ML estimates for known or invented materials (not simulated directly)

[ML-r²SCAN+rVV10] amorphous Ta0.48Ti0.26Hf0.17Ge0.09O2.24 (remark: a learned potential made the glass): density = 6.78 g/cm³
[ML-r²SCAN+rVV10] amorphous In0.11Sb0.04Te0.85 (remark: a learned potential made the glass): density = 5.81 g/cm³
[ML-r²SCAN+rVV10] amorphous SiBaOxNy (Si:Ba = 83:17, O:N = 18:82) (remark: a learned potential made the glass): density = 3.54 g/cm³
[ML-r²SCAN+rVV10] amorphous Ta0.6Bi0.4O2.1 (remark: a learned potential made the glass): density = 8.21 g/cm³
[ML-r²SCAN+rVV10] amorphous Ga20Ge7Se73 (remark: a learned potential made the glass): density = 4.45 g/cm³
[ML-r²SCAN] amorphous Ti0.44Al0.33Zr0.23 (remark: a learned potential made the glass): density = 4.65 g/cm³
[ML-r²SCAN+rVV10] amorphous Si0.62Nb0.38O2.19 (remark: a learned potential made the glass): density = 2.96 g/cm³
[ML-r²SCAN+rVV10] amorphous Si24Sb24Ag3Te49 (remark: a learned potential made the glass): density = 5.12 g/cm³